Surrogate-model predictions

ML-estimated HSE06 gives one Co atom in an interstitial position adjacent to Lu on the Hf sublattice in polar orthorhombic HfO2 (remark: shallow levels aren't counted) a transition level above valence band (-3/-4) of 5.97 eV.
estimated HSE06 predicts that Cl on O's site next to interstitial Co in monoclinic ZrO2 (remark: shallow levels aren't counted) has a location of ε(+3/+2) above the valence band edge of 2.43 eV.
ML-predicted HSE06 gives an extra, interstitial nitrogen atom beside calcium at an aluminum site in w-AlN (remark: shallow levels aren't counted) a (-1/-2) level measured from the valence band maximum of 3.42 eV.
ML-HSE06 gives an As atom occupying a Hf site next to a Zr vacancy in Hf0.5Zr0.5O2 in hafnia's polar orthorhombic form, with Hf and Zr in alternate (001) planes (remark: shallow levels aren't counted) a +1/0 level relative to the VBM of 1.36 eV.